{"compound": "GdCo", "space_group": "I41/amd", "method": "ML-DFT-r2SCAN", "absorptance averaged over the solar spectrum in the opaque limit [%]": 44.4}
{"compound": "Zr2TaCd2", "space_group": "P4/mbm", "method": "ML-DFT-r2SCAN", "electrical resistivity times electron mean free path (ρ·λ) for transport along the best axis [×10⁻¹⁶ Ω m²]": 12.0}